# Approximate values from a learned model for real and hypothetical materials (not calculations)

Q: What does ML-r²SCAN+rVV10 give for amorphous arsenic-boron (7 at.% As and 93 at.% B) (remark: a learned potential made the glass)?
A: The E is 205 GPa.